Estimates, from a fitted model

Each compound, then its ML-estimated band gap [electron volts]
AlCs6P3 = 1.09
LiO7Tl3V2 (C2221) = 2.86
FeGe0.2Si3.8P4 = 1.23
B0.96Ga0.04N = 5.66
CsNa0.1Sb2S3.9 = 2.02
BaCuTe0.7Se0.3F = 2.48
AgGa3As1.7P0.3Se2 (P-4m2) = 1.26
K5HfAs3 = 1.09
Tb2SnTe5 (Pbam) = 0.28
O6SmSr2Ta = 4.44
Hg0.9Cd0.1Te = 0.15
La3Ga0.85In0.15CuSe7 = 1.86
Cs3Cr1.7Zn0.3I9 = 1.26
K2Nb6O27W5 = 2.13
BaCdOS (Cmcm) = 2.94
Ca3Bi2TeO9 (P-3c1) = 2.81
Ag2CdS4Sn = 1.82
Sr2Cd0.25Zn0.75Cu2S2O2 = 2.55
YbHoS3 (Pnma) = 2.01
Cr3S12Tl2 = 1.26
DyRbS3Zn = 3.27
Ba2BiInP6Se20 = 1.80
NaLa2SiSbO8 = 4.80
Ge2K2Se6Zn = 2.17